All values below are estimates from a machine-learned model of what the named method would give, not calculations or measurements. Some random noise has been added.

The ML-estimated HSE06 data give the binding energy (positive if they attract) (between neutral defects) for the antimony–nickel complex (Sb(Ge)–Ni(i)) in zinc-blende Si0.5Ge0.5 (F-43m, ordered alloy structure) as -0.06 eV.
With the ML-estimated HSE06 functional, the incremental binding energy (separate cluster and interstitial minus the combined complex, all neutral) for interstitial Na held at the vacancy-dopant cluster TeV in germanium (Ge) works out to 1.28 eV.
In the case of a dopant-vacancy complex of composition ZnSnV in diamond cubic Si (Fd-3m) (remark: all defects neutral), the overall binding energy from ML-estimated HSE06 is 3.22 eV.
Estimated interstitial-to-cluster binding energy for a cluster of three Te substituted next to a vacancy in diamond-cubic Ge (Fd-3m) with the S interstitial attached (remark: all defects neutral) (ML-estimated HSE06): about 1.06 eV.
For Ti on Ge's site next to interstitial Ni in diamond-cubic Ge (Fd-3m), we find the ML-estimated HSE06 complex binding energy (neutral pair from neutral constituents, positive means attraction) to be about 2.1 eV.
Turning to a vacancy whose nearest neighbours include two Se and one In in α-germanium, the ML-estimated HSE06 total neutral-cluster binding energy amounts to 5.9 eV.
For reference, the ML-estimated HSE06 pairing energy (neutral defects, energy cost of separating the pair) for N on Ge's site next to Pd on Ge's site in zinc-blende SiGe (F-43m, an ordered alloy) is about 1.0 eV.
Next is a vacancy–W defect pair (V$_{\mathrm{Si}}$–W$_{\mathrm{Ge}}$) in zinc-blende Si$_{0.5}$Ge$_{0.5}$ (ordered alloy), where ML-estimated HSE06 puts the binding energy (isolated defects minus complex) for neutral pair from neutral constituents at about 2.1 eV.
The ML-estimated HSE06 number for the pairing energy for neutral defects (positive means attraction) of P on Ge's site next to interstitial Sc in zinc-blende SiGe (F-43m, an ordered alloy) is 0.40 eV.
The short answer is that the ML-estimated HSE06 total vacancy-dopant binding energy for the vacancy-centred Bi2CV cluster in diamond-cubic Ge (Fd-3m) (remark: all defects neutral) is 3.8 eV.
With exchange and correlation described by ML-estimated HSE06, the interstitial trapping energy (energy before capture minus energy after, neutral charge states throughout) for the complex formed when the N_i defect joins a complex of one vacancy and four S on adjoining lattice sites in Si (silicon) is about -1.2 eV.
